Neural-network predictions for known or invented materials.

Within ML-HSE06+SOC, a Sn₀.₀₉₃₇₅Ge₀.₉₀₆₂₅/Ge₀.₅Si₀.₅ heterostructure, (001) orientation, at the in-plane lattice constant of Si₀.₉₀₆₂₅Ge₀.₀₉₃₇₅ (remark: this method failed a lab check) is found to have a hole barrier from Ge₀.₉₀₆₂₅Sn₀.₀₉₃₇₅ into Si₀.₅Ge₀.₅ of 0.75 eV.
Within ML-HSE06+SOC, a Cd₀.₅Hg₀.₅Se/Cd₀.₈₇₅Mg₀.₁₂₅Se₀.₁₈₇₅Te₀.₈₁₂₅ heterostructure, (001) orientation, at the in-plane lattice constant of CdTe (remark: this method failed a lab check) is found to have a hole barrier from Hg₀.₅Cd₀.₅Se into Cd₀.₈₇₅Mg₀.₁₂₅Se₀.₁₈₇₅Te₀.₈₁₂₅ of -0.01 eV.
an InP₀.₁₈₇₅As₀.₈₁₂₅/In₀.₅₆₂₅Al₀.₄₃₇₅As₀.₇₅Sb₀.₂₅ heterostructure, (001) orientation, at the in-plane lattice constant of GaSb was studied in ML-HSE06+SOC (remark: this method failed a lab check), where its hole barrier from InAs₀.₈₁₂₅P₀.₁₈₇₅ into In₀.₅₆₂₅Al₀.₄₃₇₅As₀.₇₅Sb₀.₂₅ equals -0.10 eV.
a Ge₀.₇₁₈₇₅Si₀.₂₈₁₂₅/Ge₀.₉₃₇₅Si₀.₀₆₂₅ heterostructure, (001) orientation, at the in-plane lattice constant of Si₀.₇₅Ge₀.₂₅ was studied in ML-HSE06+SOC (remark: this method failed a lab check), where its hole barrier from Si₀.₂₈₁₂₅Ge₀.₇₁₈₇₅ into Si₀.₀₆₂₅Ge₀.₉₃₇₅ equals -0.23 eV.
a GaSb₀.₄₃₇₅P₀.₅₆₂₅/Ge₀.₇₈₁₂₅Si₀.₂₁₈₇₅ heterostructure, (001) orientation, at the in-plane lattice constant of Ge was studied in ML-HSE06+SOC (remark: this method failed a lab check), where its hole barrier from GaP₀.₅₆₂₅Sb₀.₄₃₇₅ into Si₀.₂₁₈₇₅Ge₀.₇₈₁₂₅ equals -0.11 eV.
Within ML-HSE06+SOC, a Ga₀.₁₈₇₅In₀.₈₁₂₅As/In₀.₁₈₇₅Al₀.₈₁₂₅As₀.₅₆₂₅Sb₀.₄₃₇₅ heterostructure, (001) orientation, at the in-plane lattice constant of GaAs (remark: this method failed a lab check) is found to have a hole barrier from In₀.₈₁₂₅Ga₀.₁₈₇₅As into In₀.₁₈₇₅Al₀.₈₁₂₅As₀.₅₆₂₅Sb₀.₄₃₇₅ of -0.05 eV.
Within ML-HSE06+SOC, InAs/In0.25Al0.375Ga0.375As0.1875Sb0.8125 on InAs(001) (remark: this method failed a lab check) is found to have a hole barrier from InAs into In₀.₂₅Al₀.₃₇₅Ga₀.₃₇₅As₀.₁₈₇₅Sb₀.₈₁₂₅ of -0.42 eV.
Within ML-HSE06+SOC, a Ge₀.₅Si₀.₅/Mg₀.₈₇₅Hg₀.₁₂₅S heterostructure, (001) orientation, at the in-plane lattice constant of GaAs (remark: this method failed a lab check) is found to have a hole barrier from Si₀.₅Ge₀.₅ into Hg₀.₁₂₅Mg₀.₈₇₅S of 2.19 eV.
a Ga₀.₅In₀.₅P/Cu heterostructure, (110) orientation, at the in-plane lattice constant of Ge was studied in ML-HSE06+SOC (remark: this method failed a lab check), where its hole barrier from In₀.₅Ga₀.₅P into Cu equals -0.18 eV.
In0.0625Ga0.9375Sb/GaP0.125Sb0.875 on InP(001) was studied in ML-HSE06+SOC (remark: this method failed a lab check), where its hole barrier from In₀.₀₆₂₅Ga₀.₉₃₇₅Sb into GaP₀.₁₂₅Sb₀.₈₇₅ equals 0.18 eV.
Within ML-HSE06+SOC, an Al₀.₇₅In₀.₂₅As/Ga₀.₈₇₅In₀.₁₂₅Sb heterostructure, (001) orientation, at the in-plane lattice constant of GaAs (remark: this method failed a lab check) is found to have a hole barrier from In₀.₂₅Al₀.₇₅As into In₀.₁₂₅Ga₀.₈₇₅Sb of -1.53 eV.
Within ML-HSE06+SOC, AlAs0.4375P0.5625/In0.75Al0.25P on MgS0.3125Se0.6875(001) (remark: this method failed a lab check) is found to have a hole barrier from AlAs₀.₄₃₇₅P₀.₅₆₂₅ into In₀.₇₅Al₀.₂₅P of -0.01 eV.
a MgSe₀.₆₂₅S₀.₃₇₅/CdTe₀.₀₆₂₅S₀.₉₃₇₅ heterostructure, (110) orientation, at the in-plane lattice constant of CdS₀.₃₁₂₅Se₀.₆₈₇₅ was studied in ML-HSE06+SOC (remark: this method failed a lab check), where its hole barrier from MgS₀.₃₇₅Se₀.₆₂₅ into CdS₀.₉₃₇₅Te₀.₀₆₂₅ equals -0.59 eV.
an Al₀.₁₂₅Ga₀.₈₇₅As₀.₁₈₇₅Sb₀.₈₁₂₅/AlP heterostructure, (001) orientation, at the in-plane lattice constant of Al₀.₅₆₂₅Ga₀.₄₃₇₅Sb was studied in ML-HSE06+SOC (remark: this method failed a lab check), where its hole barrier from Al₀.₁₂₅Ga₀.₈₇₅As₀.₁₈₇₅Sb₀.₈₁₂₅ into AlP equals 0.87 eV.
Within ML-HSE06+SOC, an In₀.₂₅Ga₀.₇₅As₀.₆₂₅Sb₀.₃₇₅/In₀.₈₇₅Ga₀.₁₂₅As₀.₃₁₂₅P₀.₆₈₇₅ heterostructure, (001) orientation, at the in-plane lattice constant of InAs (remark: this method failed a lab check) is found to have a hole barrier from In₀.₂₅Ga₀.₇₅As₀.₆₂₅Sb₀.₃₇₅ into In₀.₈₇₅Ga₀.₁₂₅As₀.₃₁₂₅P₀.₆₈₇₅ of 0.50 eV.
In0.3125Al0.125Ga0.5625P0.4375Sb0.5625/In0.375Al0.625As on GaAs0.75Sb0.25(001) was studied in ML-HSE06+SOC (remark: this method failed a lab check), where its hole barrier from In₀.₃₁₂₅Al₀.₁₂₅Ga₀.₅₆₂₅P₀.₄₃₇₅Sb₀.₅₆₂₅ into In₀.₃₇₅Al₀.₆₂₅As equals 0.78 eV.
GaSb/In0.625Al0.375P on Zn0.5625Cd0.4375Se(001) was studied in ML-HSE06+SOC (remark: this method failed a lab check), where its hole barrier from GaSb into In₀.₆₂₅Al₀.₃₇₅P equals 1.47 eV.
Within ML-HSE06+SOC, In0.9375Ga0.0625N/In0.4375Al0.1875Ga0.375As on GaAs(001) (remark: this method failed a lab check) is found to have a hole barrier from In₀.₉₃₇₅Ga₀.₀₆₂₅N into In₀.₄₃₇₅Al₀.₁₈₇₅Ga₀.₃₇₅As of -0.04 eV.
a Hg₀.₃₁₂₅Mg₀.₆₈₇₅S₀.₅₆₂₅Te₀.₄₃₇₅/CdTe₀.₃₁₂₅Se₀.₆₈₇₅ heterostructure, (001) orientation, at the in-plane lattice constant of GaSb was studied in ML-HSE06+SOC (remark: this method failed a lab check), where its hole barrier from Hg₀.₃₁₂₅Mg₀.₆₈₇₅S₀.₅₆₂₅Te₀.₄₃₇₅ into CdSe₀.₆₈₇₅Te₀.₃₁₂₅ equals -0.28 eV.
In0.0625Al0.9375N/In0.0625Al0.875Ga0.0625N on GaN(10−10) was studied in ML-HSE06+SOC (remark: this method failed a lab check), where its hole barrier from In₀.₀₆₂₅Al₀.₉₃₇₅N into In₀.₀₆₂₅Al₀.₈₇₅Ga₀.₀₆₂₅N equals -0.06 eV.
Within ML-HSE06+SOC, an InP₀.₃₁₂₅As₀.₆₈₇₅/CdTe₀.₃₇₅S₀.₆₂₅ heterostructure, (001) orientation, at the in-plane lattice constant of ZnTe (remark: this method failed a lab check) is found to have a hole barrier from InAs₀.₆₈₇₅P₀.₃₁₂₅ into CdS₀.₆₂₅Te₀.₃₇₅ of 0.36 eV.
Within ML-HSE06+SOC, an Al₀.₁₈₇₅In₀.₈₁₂₅As/MgTe₀.₅₆₂₅Se₀.₄₃₇₅ heterostructure, (001) orientation, at the in-plane lattice constant of InAs (remark: this method failed a lab check) is found to have a hole barrier from In₀.₈₁₂₅Al₀.₁₈₇₅As into MgSe₀.₄₃₇₅Te₀.₅₆₂₅ of 0.87 eV.
Hg0.25Mg0.75S0.5625Te0.4375/Al0.375Ga0.625Sb on In0.375Al0.625Sb(001) was studied in ML-HSE06+SOC (remark: this method failed a lab check), where its hole barrier from Hg₀.₂₅Mg₀.₇₅S₀.₅₆₂₅Te₀.₄₃₇₅ into Al₀.₃₇₅Ga₀.₆₂₅Sb equals -1.18 eV.
a Ga₀.₁₈₇₅In₀.₈₁₂₅As/Zn₀.₀₆₂₅Mg₀.₉₃₇₅S₀.₇₅Se₀.₂₅ heterostructure, (001) orientation, at the in-plane lattice constant of Zn₀.₃₇₅Cd₀.₆₂₅Se was studied in ML-HSE06+SOC (remark: this method failed a lab check), where its hole barrier from In₀.₈₁₂₅Ga₀.₁₈₇₅As into Zn₀.₀₆₂₅Mg₀.₉₃₇₅S₀.₇₅Se₀.₂₅ equals 1.94 eV.
Within ML-HSE06+SOC, In0.0625Ga0.9375As/Cd0.125Mg0.875S0.9375Se0.0625 on GaAs(001) (remark: this method failed a lab check) is found to have a hole barrier from In₀.₀₆₂₅Ga₀.₉₃₇₅As into Cd₀.₁₂₅Mg₀.₈₇₅S₀.₉₃₇₅Se₀.₀₆₂₅ of 2.28 eV.
Within ML-HSE06+SOC, an InP/In₀.₂₅Ga₀.₇₅As₀.₅₆₂₅Sb₀.₄₃₇₅ heterostructure, (001) orientation, at the in-plane lattice constant of InP (remark: this method failed a lab check) is found to have a hole barrier from InP into In₀.₂₅Ga₀.₇₅As₀.₅₆₂₅Sb₀.₄₃₇₅ of -0.87 eV.
a Mg₀.₃₇₅Zn₀.₆₂₅Te/In₀.₇₅Al₀.₂₅As₀.₇₅Sb₀.₂₅ heterostructure, (001) orientation, at the in-plane lattice constant of In₀.₁₈₇₅Al₀.₈₁₂₅Sb was studied in ML-HSE06+SOC (remark: this method failed a lab check), where its hole barrier from Zn₀.₆₂₅Mg₀.₃₇₅Te into In₀.₇₅Al₀.₂₅As₀.₇₅Sb₀.₂₅ equals -0.55 eV.
In0.5625Ga0.4375As/AlAs0.9375Sb0.0625 on GaAs(001) was studied in ML-HSE06+SOC (remark: this method failed a lab check), where its hole barrier from In₀.₅₆₂₅Ga₀.₄₃₇₅As into AlAs₀.₉₃₇₅Sb₀.₀₆₂₅ equals 0.60 eV.
Within ML-HSE06+SOC, In0.1875Ga0.8125As0.6875Sb0.3125/In0.625Al0.375As on MgSe(001) (remark: this method failed a lab check) is found to have a hole barrier from In₀.₁₈₇₅Ga₀.₈₁₂₅As₀.₆₈₇₅Sb₀.₃₁₂₅ into In₀.₆₂₅Al₀.₃₇₅As of 0.52 eV.
Within ML-HSE06+SOC, a Ge₀.₅Si₀.₅/Ge₀.₁₂₅Si₀.₈₇₅ heterostructure, (001) orientation, at the in-plane lattice constant of Si (remark: this method failed a lab check) is found to have a hole barrier from Si₀.₅Ge₀.₅ into Si₀.₈₇₅Ge₀.₁₂₅ of 0.39 eV.
a Ga₀.₈₁₂₅Al₀.₁₈₇₅P/Ga₀.₁₈₇₅Al₀.₈₁₂₅As heterostructure, (001) orientation, at the in-plane lattice constant of GaAs₀.₁₂₅P₀.₈₇₅ was studied in ML-HSE06+SOC (remark: this method failed a lab check), where its hole barrier from Al₀.₁₈₇₅Ga₀.₈₁₂₅P into Al₀.₈₁₂₅Ga₀.₁₈₇₅As equals -0.31 eV.
Within ML-HSE06+SOC, a Mg₀.₇₅Hg₀.₂₅S/ZnSe heterostructure, (110) orientation, at the in-plane lattice constant of Si (remark: this method failed a lab check) is found to have a hole barrier from Hg₀.₂₅Mg₀.₇₅S into ZnSe of -0.92 eV.